Surrogate-model predictions

{"compound": "4H-SiC", "system": "Ag_C-Bi_C complex", "method": "ML-estimated HSE06", "neutral binding energy [eV]": 2.5}